Estimated by a model fitted to DFT

ML-r²SCAN+rVV10 run on Fd-3m LaRu2(110) on Fm-3m CaF2(110) (remark: this method failed a lab check: work of separation) finished: work of separation = 1.04 J/m²
ML-r²SCAN+rVV10 run on Te (10-10) [P3_121]/ScVO4 (100) [I4_1/amd] finished: work of separation = 0.32 J/m²